{"formula": "a-Ta0.84Ge0.16O2.42", "xc": "ML-r²SCAN", "remark": "a learned potential made the glass", "static dielectric constant": 16.4}
{"formula": "a-Ti0.66La0.19Si0.15O1.905", "xc": "ML-r²SCAN", "remark": "a learned potential made the glass", "static dielectric constant": 22.9}